Machine-learned estimates follow: all values approximate what the named method would give, and none is a calculation or measurement. Some random noise has been added.

Based on ML-r2SCAN meta-GGA, the interface segregation energy (lowest-energy interface site minus semiconductor bulk site) for the Ni interstitial located at the Ge(111)/Nb5Si3 boundary (remark: an idealized interface) is estimated at -2.00 eV.
At the ML-r2SCAN meta-GGA level, the segregation energy (negative when the best interface site is more stable than a site inside the semiconductor) for interstitial F at an interface site in the LaSi2 (ThSi2 type)/Ge(001) stack (remark: an idealized interface) is -3.0 eV.
Result for NiAl(110) on ε-TaN-structured TaN(11-20) with Cl at 9.6 atoms per nm² between them (remark: this method has passed no lab check, and failed one on pairs that react), ML-r2SCAN+rVV10 level, relaxed interfacial work of separation: 0.4 J/m2.
Result for an interface between CoSi2 and SiGe(110) containing vanadium at an interstitial site (remark: an idealized interface), ML-r2SCAN meta-GGA level, segregation energy: -3.4 eV.
Entry for Co(0001) deposited over 0.58 ML of Mn on Ti-ended PbTiO3(100) (remark: this method failed a lab check: a work of adhesion's change between two substrates): ML-r2SCAN+rVV10 relaxed work of separation (cost per unit area of detaching the film, with the impurity on the more favourable face) = 2.12 J/m2.
With the ML-r2SCAN meta-GGA functional, the interface segregation energy (lowest-energy interface site minus semiconductor bulk site) for an interface between Ca2N and Si(111) containing Al substituting for Si (remark: an idealized interface) works out to -0.68 eV.
This section concerns a single Mo interstitial sitting between the amorphous Zr0.8Sc0.2O1.9 film and the Ge(001) surface (remark: an idealized interface; a learned potential made the glass), whose best-site segregation energy (interface minus semiconductor interior) in ML-r2SCAN meta-GGA is about -1.7 eV.
In the case of an interface holding 5.4 atoms of Cl per square nanometre between Bi(0001) and BaO-ended BaTiO3(001) (remark: not checked against measurements), the relaxed work of adhesion from ML-r2SCAN meta-GGA is about 0.6 J/m2.
Question: For the Mo3Ga (relaxed from COD 4003990)/Si(110) interface with interstitial Au (remark: an idealized interface), what is the best-site segregation energy in ML-r2SCAN meta-GGA? Answer: about -2.45 eV.
The short answer is that the ML-HSE06 hybrid DFT E_bind (neutral defects, positive = bound) for Al on Zr's site next to Pd on Zr's site in HfZrO4 (Pc, an ordered alloy) is about 0.7 eV.
For the Cu/Si(111) heterointerface hosting In substituting for Si (remark: an idealized interface), we find the ML-r2SCAN meta-GGA segregation energy (energy change on moving the dopant from inside the semiconductor to its most stable interface site) to be -1.3 eV.
We consider a film of Cu(111) on Mo2N(001) with S at a coverage of 2/3 ML at the interface (remark: not checked against measurements), for which the ML-r2SCAN meta-GGA relaxed adhesion energy (work per area to split the interface, minimized over which surface keeps the impurity) is 1.3 J/m2.
For the solute segregation energy (energy with the dopant at its preferred interface site less that with it in the semiconductor) for the C-on-Si substitution placed at the Rh2Ge-on-Si(001) interface (remark: an idealized interface), the ML-r2SCAN meta-GGA value is about -0.5 eV.
We report the ML-HSE06 hybrid DFT binding energy E<sub>b</sub> (energy cost of separating the pair) for neutral defects for a vacancy–scandium defect pair (V<sub>Ga</sub>–Sc<sub>In</sub>) in CuAu-I ordered In<sub>0.5</sub>Ga<sub>0.5</sub>As (an ordered alloy) as 0.4 eV.
